Rough figures, taken from calculations and perturbed at random

approximate HSE06 run on zinc-blende GaAs, Si on As's site next to interstitial Li finished: E_B (neutral) = 1.55 eV
approximate HSE06 run on 3C-SiC in F-43m, nearest-neighbour pair of Al on the Si sublattice and a single B atom replacing C (remark: Al_Si(0) may not be converged) finished: complex binding energy for total charge 0 = 1.41 eV
approximate HSE06 run on monoclinic HfO2 in P21/c, nearest-neighbor pair of C at an O site and Ba replacing a Hf atom (remark: Ba_Hf–C_O(-2) has rearranged away from the named sites; the host may rearrange around Ba_Hf–C_O(-2)) finished: energy gain upon Ba_Hf(-2) + C_O(0) → Ba_Hf–C_O(-2) = 2.28 eV
approximate HSE06 run on α-Al2O3, Ga_Al-Zn_Al pair finished: binding energy, neutral complex from neutral partners = 0.02 eV
approximate HSE06 run on silicon, C occupying one Si site next to the Cu_i defect (remark: C_Si–Cu_i(0) is lower with its parts further apart) finished: binding energy, neutral complex from neutral partners = -0.15 eV
approximate HSE06 run on hexagonal La2O3, complex of a single Sr atom replacing La and one Hf atom in place of a host La atom at nearest-neighbour separation finished: energy released by the reaction Hf_La(+1) + Sr_La(-1) → Hf_La–Sr_La(0) = 0.12 eV
approximate HSE06 run on alpha-GaN, one Ge atom in place of a host Ga atom in the first coordination shell of a single As atom replacing N finished: binding energy (positive if they attract) (As_N(0) + Ge_Ga(+1) → As_N–Ge_Ga(+1)) = 0.36 eV
approximate HSE06 run on germanium, vacant Ge site paired with one H atom in an interstitial position at nearest-neighbour distance finished: binding energy (attraction positive) for v_Ge(-2) + H_i(-1) → v_Ge–H_i(-3) = 1.78 eV
approximate HSE06 run on HfZrO4 in Pc, first-neighbour pair formed by Sr occupying one Hf site and one La atom in place of a host Hf atom, an ordered alloy (remark: the host may rearrange around La_Hf–Sr_Hf(+2); the host may rearrange around La_Hf(+1); the host may rearrange around Sr_Hf(+1)) finished: binding energy of the complex formed via La_Hf(+1) + Sr_Hf(+1) → La_Hf–Sr_Hf(+2) = 0.16 eV
approximate HSE06 run on zinc-blende InP, substitutional Se on the P site directly beside the H_i defect finished: complex binding energy, Se_P(+1) + H_i(+1) → Se_P–H_i(+2) = -0.68 eV
approximate HSE06 run on wurtzite AlN, substitutional Hf on the Al site directly beside Sc substituting for Al finished: binding energy for all-neutral constituents = 0.73 eV
approximate HSE06 run on β-Ga2O3, substitutional F on the O sublattice next to an O atom at an interstitial site (remark: the host may rearrange around F_O–O_i(+1)) finished: binding energy of the pair in charge state +1 = 0.22 eV
approximate HSE06 run on sinoite (Si2N2O), V_N-V_Si pair (remark: v_N–v_Si(-3) can rearrange into a lower defect; v_N–v_Si(-3) may not be converged; v_N–v_Si can rearrange into a lower defect; v_N can rearrange into a lower defect; v_Si(-4) may not be converged; v_Si can rearrange into a lower defect) finished: binding energy at E_F = the conduction band's bottom = -0.05 eV
approximate HSE06 run on monoclinic ZrO2, nearest-neighbour configuration of a single La atom replacing Zr and N substituting for O finished: energy lowering upon pairing, La_Zr(-1) + N_O(-1) → La_Zr–N_O(-2) = -0.39 eV
approximate HSE06 run on cubic Y2O3 in Ia-3, Ge on Y's site next to Zr on Y's site (remark: some electrons of Ge_Y(-3) may be the host's own) finished: Fermi-level-dependent binding energy at the conduction band's bottom = 0.67 eV
approximate HSE06 run on antiferrodistortive SrTiO3, F_O-V_O complex (remark: sensitive to the host's soft mode; the perfect host can distort, which the reference lacks) finished: binding energy (positive if they attract) (Fermi level at the host's own trapped hole's level) = -0.39 eV
approximate HSE06 run on diamond (C), 1NN complex of substitutional N on the C site with Mg at a site normally held by C finished: pair binding energy at total charge -1 = 4.75 eV
approximate HSE06 run on β-Si3N4, Ti on Si's site next to interstitial H finished: binding energy of the complex formed via Ti_Si(-1) + H_i(-1) → Ti_Si–H_i(-2) = -0.31 eV
approximate HSE06 run on ZrSiO4 in I41/amd, P occupying one Si site next to N at a site normally held by O (remark: N_O–P_Si(+6) may not be converged; N_O(+5) can rearrange into a lower defect; N_O(+5) may not be converged; the host may rearrange around N_O(+5)) finished: binding energy when E_F lies at the valence band's top = -2.4 eV
approximate HSE06 run on zinc-blende SiGe, P on Ge's site next to a vacancy of Si, an ordered alloy finished: binding energy with the Fermi level at the conduction band's bottom = 1.65 eV
approximate HSE06 run on α-quartz SiO2, vacant O site next to a V_O vacancy (remark: v_O–v_O(+4) may not be converged) finished: binding energy evaluated at the valence band's top = 0.36 eV
approximate HSE06 run on InGaZnO4 in P2/m, 1NN complex of the N_O substitutional defect with W on the In sublattice, an ordered alloy (remark: N_O–W_In(+7) has rearranged away from the named sites; N_O–W_In(+7) may not be converged; N_O(+5) may not be converged; W_In(+3) may not be converged) finished: Fermi-level-dependent binding energy at the valence band's top = -2.65 eV
approximate HSE06 run on periclase (MgO), H_i interstitial beside the oxygen vacancy finished: fixed-charge binding energy (q = +3) = -0.61 eV
approximate HSE06 run on wurtzite ZnO, Sn_Zn-H_i complex finished: binding energy (positive if they attract) (Fermi level at the conduction band's bottom) = 1.02 eV
approximate HSE06 run on In0.5Ga0.5As, with In and Ga in alternate (001) planes (the real alloy is mostly random), Si on In's site next to interstitial H finished: binding energy at E_F = the valence band's top = 0 eV
approximate HSE06 run on cubic In2O3, F_O-V_In complex (remark: the host may rearrange around F_O–v_In(+2); the host may rearrange around v_In(+1)) finished: stabilization energy of the pair in F_O(+1) + v_In(+1) → F_O–v_In(+2) = 0.22 eV